Surrogate-model predictions

{"compound": "CaWO4(112)/Pb(001) interface", "method": "ML-estimated r2SCAN+rVV10", "remark": "this method failed a lab check: a work of adhesion's change between two substrates", "work of separation [J/m^2]": 0.4}
{"compound": "film of CsCl-type HoRh(110) on cubic Pd3Sn(111)", "method": "ML-estimated r2SCAN+rVV10", "work of separation [J/m^2]": 2.9}
{"compound": "film of rhombohedral PdCoO2(01-15) on cubic MgAg(110)", "method": "ML-estimated r2SCAN+rVV10", "work of separation [J/m^2]": 2.6}
{"compound": "film of hexagonal NbN(10-10) on hexagonal WB2(10-12)", "method": "ML-estimated r2SCAN+rVV10", "work of separation [J/m^2]": 2.6}
{"compound": "film of B1 TbTe(100) on tetragonal MgF2(100)", "method": "ML-estimated r2SCAN+rVV10", "remark": "this method failed a lab check: work of separation", "work of separation [J/m^2]": 0.5}
{"compound": "film of scheelite ZrGeO4(112) on cubic PbTe(110)", "method": "ML-estimated r2SCAN+rVV10", "work of separation [J/m^2]": 0.8}
{"compound": "film of tetragonal BAsO4(100) on half-Heusler YPtSb(110)", "method": "ML-estimated r2SCAN+rVV10", "work of separation [J/m^2]": 1.1}
{"compound": "film of cubic V3Ge(100) on B1 MgO(100)", "method": "ML-estimated r2SCAN+rVV10", "remark": "this method failed a lab check: work of separation", "work of separation [J/m^2]": 1.2}